ML estimates for materials that may not exist (not first-principles results).

| compound | symmetry | method | refractive index at 589 nm (across c) |
|---|---|---|---|
| Na$_4$SrP$_2$ | R$\bar{3}$m | ML-r2SCAN+rVV10 shifted to the HSE06 gap | 3.1 |
| AgNbO3 | R-3 | ML-r2SCAN shifted to the HSE06 gap | 2.3 |
| Tl$_2$MnCrF$_6$ | I4/mmm | ML-r2SCAN+U shifted to the HSE06 gap | 1.8 |
| KNO$_2$ | P3$_1$21 | ML-r2SCAN shifted to the HSE06 gap | 1.6 |
| ordered Rb$_{0.8}$K$_{0.2}$Cl | I4 | ML-r2SCAN+rVV10 shifted to the HSE06 gap | 1.6 |
| CdBi2InO6 | R3 | ML-r2SCAN shifted to the HSE06 gap | 2.7 |
| MnCo$_3$O$_8$ | R$\bar{3}$m | ML-r2SCAN+U+rVV10 shifted to the HSE06 gap | 3.2 |
| ZnSiTeO$_6$ | P312 | ML-r2SCAN shifted to the HSE06 gap + spin-orbit coupling | 1.9 |
| Ca24SbAs7PN7 | P63/mmc | ML-r2SCAN+rVV10 shifted to the HSE06 gap | 3.3 |
| CrVTeO$_6$ | P$\bar{3}$1c | ML-r2SCAN+U shifted to the HSE06 gap | 2.4 |
| Ac$_2$GeO$_5$ | I4/m | ML-r2SCAN shifted to the HSE06 gap | 1.9 |
| Pa2O4Se | R-3m | ML-r2SCAN shifted to the HSE06 gap + spin-orbit coupling | 3.6 |
| Cs$_8$K$_3$Rb$_3$Na$_2$Cl$_{16}$ | R$\bar{3}$m | ML-r2SCAN+rVV10 shifted to the HSE06 gap | 1.6 |
| KLiAg$_2$Cl$_4$ | I$\bar{4}$2m | ML-r2SCAN+rVV10 shifted to the HSE06 gap | 1.9 |
| RbLiSBr6 | P312 | ML-r2SCAN+rVV10 shifted to the HSE06 gap | 2.4 |
| KLa$_2$MgZnCrH$_{14}$ | P312 | ML-r2SCAN shifted to the HSE06 gap | 2.1 |